# Predictions of a model fitted to DFT for materials that may not exist

Compound & Space group & System & Functional & Remark & Result \\
\hline
AlHBr$_{2}$ & Immm, #71 & - & ML-r²SCAN+rVV10 & - & shear modulus 18.6 GPa \\
GaSb$_{0.875}$As$_{0.125}$–InSb$_{0.5}$As$_{0.5}$ heterointerface on InP(001) & - & - & ML-HSE06 + SOC & this method failed a lab check & electron barrier from the first layer into the second -0.62 eV \\
Rh & Fm-3m & dilute S solute & ML-r²SCAN & - & heat of solution from its element 1.07 eV \\
Na$_{2}$Si$_{3}$O$_{7}$ & P2$_{1}$/c, #14 & - & ML-r²SCAN & - & mean electron effective mass 0.51 m_e \\
Sn–In$_{0.0625}$Al$_{0.375}$Ga$_{0.5625}$As heterointerface on Si$_{0.25}$Ge$_{0.75}$(110) & - & - & ML-HSE06 + SOC & this method failed a lab check & electron barrier from the first layer into the second 0.49 eV \\
Rb$_{5}$Zr$_{10}$Sc$_{3}$Bi$_{2}$Se$_{30}$ & C2, #5 & neutral rubidium vacancy, Rb-rich chemical potentials & ML-r²SCAN & - & formation energy 3.46 eV \\
(211)-oriented MnRh$_{5}$Al$_{2}$ surface & P-4m2, #115 & - & ML-r²SCAN & - & surface energy 2.23 J/m2 \\
In$_{0.1875}$Ga$_{0.8125}$As$_{0.25}$Sb$_{0.75}$–GaSb heterointerface on GaSb(001) & - & - & ML-HSE06 + SOC & this method failed a lab check & electron barrier from the first layer into the second 0.34 eV \\
Er in contact with ZnTe(110) & - & - & ML-r²SCAN & - & interface energy -2.08 J/m² \\
Zn$_{4}$TeSeSO & I-42m, #121 & T = 300 K & ML-r²SCAN & - & isotopically pure lattice thermal conductivity 8.6 W/(m K) \\
(110)-oriented ScFe$_{3}$Rh$_{4}$ surface & P4/mmm, #123 & - & ML-r²SCAN & - & surface energy 2.04 J/m2 \\
Ga$_{0.9375}$Al$_{0.0625}$As–Al$_{0.5625}$In$_{0.4375}$As heterointerface on Ge(110) & - & - & ML-HSE06 + SOC & this method failed a lab check & hole barrier from the first layer into the second 0.08 eV \\
Ti & P6$_{3}$/mmc, #194 & Ge as a dilute alloying solute & ML-r²SCAN & - & heat of solution from its element -1.35 eV \\
Ru$_{2}$WPd & Cmmm, #65 & - & ML-r²SCAN & - & shear modulus 157 GPa \\
BaAg$_{9}$Zn$_{2}$ & I4$_{1}$/amd, #141 & - & ML-r²SCAN & - & formation energy -0.11 eV/atom \\
La3CrTi3O12 & I-42m & - & ML-r²SCAN+U & without LO-TO splitting & highest zone-center phonon frequency 786 cm-1 \\
P42/ncm AuBr(001) on P-1 HfZrO4(001) [baddeleyite (001)], fit 2 & - & - & ML-r²SCAN+rVV10 & this method failed a lab check & work of separation 0.30 J/m² \\
amorphous Si$_{0.74}$Al$_{0.26}$O$_{1.05}$N$_{0.54}$ & - & - & ML-r²SCAN with HSE06's shift & a learned potential made the glass; this method failed a lab check & estimated Tauc gap 5.51 eV \\
Hf8Al & I4/mmm & - & ML-r²SCAN & - & estimated band gap 0.00 eV \\
Si$_{5}$H$_{10}$N$_{2}$Te$_{2}$ & P2$_{1}$/c, #14 & - & ML-r²SCAN+rVV10 & - & hole mass 2.16 m_e \\
ScCoPt$_{6}$ & P4/mmm, #123 & - & ML-r²SCAN & - & plasma frequency 4.55 eV \\
(010)-oriented Ga$_{2}$Si$_{4}$GeN$_{6}$ surface & P2$_{1}$/c, #14 & from the bulk band edges & ML-r²SCAN & - & ionization energy 5.42 eV \\
YScO$_{3}$(001)/InGa$_{3}$N$_{4}$(010) [wurtzite (11-20)] heterojunction & - & - & ML-r²SCAN+rVV10 with HSE06 band edges & - & valence offset (film less substrate) -1.49 eV \\
dolomite-type CaSn(BO$_{3}$)$_{2}$ & - & beryllium-for-boron substitution, defect formation energy minimized over growth conditions & ML-r²SCAN with HSE06 band edges & further charges may be stable & formation energy with Fermi level in mid gap 1.04 eV \\